Estimated by a model fitted to DFT

Sr on Hf's site next to interstitial Mn in HfZrO4 (space group Pc) (an ordered alloy) was studied in ML-predicted HSE06 (remark: shallow levels aren't counted), where its depth of the +3/+2 level below the CBM equals 4.53 eV.

Within ML-HSE06, a complex of a S atom occupying a Ge site and a C interstitial in diamond-cubic Ge (space group Fd-3m) is found to have a reaction energy gain for S_Ge(+1) + C_i(0) → S_Ge–C_i(+1) of 1.7 eV.

Within surrogate HSE06, the first-neighbour pair formed by Li occupying one In site and Se at a site normally held by O in bixbyite In2O3 (space group Ia-3) is found to have a binding energy (Fermi level at the conduction band's bottom) of 0.81 eV.

Within ML-estimated HSE06, I_O–V_O pair [+1] in zircon, ZrSiO4 is found to have a migration barrier of 4.31 eV.

Within estimated r2SCAN, H(N) diffusing via V(N) in TiN (rock-salt) is found to have a diffusion barrier of 2.48 eV.

Within ML-HSE06, Be occupying one B site paired with Y at a site normally held by B at nearest-neighbour distance in h-BN is found to have a binding energy of the pair in charge state +1 of 1.46 eV.

The C interstitial directly beside Hf on the Sc sublattice in cubic Sc2O3 was studied in estimated HSE06 (remark: shallow levels aren't counted), where its +1/0 charge-state transition energy above the VBM equals 3.54 eV.

Calcium on the indium site next to interstitial phosphorus in zinc-blende InP was studied in surrogate HSE06, where its pair binding energy (Ca_In(-1) + P_i(+1) → Ca_In–P_i(0)) equals 0.74 eV.

Within surrogate HSE06, Ga substituting for Zr paired with an O atom at an interstitial site in monoclinic ZrO2 is found to have a binding energy of the pair in charge state 0 of 0.96 eV.

Within ML-estimated HSE06, Ru in interstitial configuration, q = 0 in HfO2 (space group Pca21) (polar orthorhombic) is found to have a migration energy of 1.9 eV.

Within surrogate r2SCAN, diffusing Cl interstitials in the -1 charge state in Si (space group Fd-3m) (diamond-cubic) is found to have a hopping barrier for long-range diffusion of 1.29 eV.

S on the O site beside a La_Ge substitution in alpha-quartz GeO2 (space group P3121) was studied in surrogate HSE06, where its binding energy (positive if they attract) (La_Ge(0) + S_O(0) → La_Ge–S_O(0)) equals 1.48 eV.

Interstitial silicon diffusion in CaF2 (space group Fm-3m) (fluorite-type, charge 0) was studied in ML-predicted r2SCAN, where its migration barrier equals 0.89 eV.

Within ML-predicted HSE06, one Ba atom in place of a host Ti atom adjacent to a single K atom replacing Ti in tetragonal SrTiO3 (remark: shallow levels aren't counted) is found to have a -3/-5 ionization level above the VBM of 1.73 eV.

Nickel hopping via vacancies in Al2O3 (space group C2/m) (θ-phase, on Al's site, paired with a vacancy of Al, charge -2) was studied in ML-estimated r2SCAN, where its energy barrier for diffusion (excluding formation) equals 2.72 eV.

Within estimated HSE06, Cl on C's site next to Mg on C's site in diamond is found to have an energy lowering upon pairing, Cl_C(+2) + Mg_C(0) → Cl_C–Mg_C(+2) of 4.72 eV.

Within ML-estimated HSE06, Ca on Si's site next to interstitial F in α-quartz SiO2 is found to have a defect-pair binding energy for Ca_Si(+1) + F_i(+1) → Ca_Si–F_i(+2) of 1.56 eV.

Within ML-HSE06, an extra, interstitial H atom beside a Cl_i interstitial in α-SnO is found to have an energy released by the reaction Cl_i(+1) + H_i(+1) → Cl_i–H_i(+2) of 0.17 eV.

A complex of Lu substituting for Ga and interstitial vanadium in alpha-GaN was studied in ML-HSE06 hybrid DFT, where its binding energy for Lu$_{Ga}^{×}$ + vanadium$_{i}^{×}$ ⇌ (Lu$_{Ga}$-vanadium$_{i}$)$^{×}$ (energy cost of separating the pair) equals 0.42 eV.

Within surrogate HSE06, the 1NN complex of W occupying one Ce site with Sn occupying one Ce site in fluorite CeO2 (remark: shallow levels aren't counted) is found to have a depth of the +2/+1 level below the CBM of 0.68 eV.

A single Ca atom replacing Ga adjacent to substitutional Mg on the Ga site in monoclinic Ga2O3 was studied in ML-predicted HSE06, where its E_B (neutral) equals 0.55 eV.

Within ML-predicted HSE06, La substituting for Be paired with S at an O site in wurtzite BeO is found to have a fixed-charge binding energy for La_Be(+1) + S_O(+1) → La_Be–S_O(+2) of 0.3 eV.

Within ML-predicted HSE06, interstitial Mn beside Zn substituting for Al in w-AlN (remark: shallow levels aren't counted) is found to have a position of the +3/+2 level above the VBM of 0.57 eV.

The Ag_Zn-Zr_Zn pair in wurtzite ZnO was studied in surrogate HSE06, where its charge-conserving binding energy for Ag_Zn(0) + Zr_Zn(+2) → Ag_Zn–Zr_Zn(+2) equals 0.25 eV.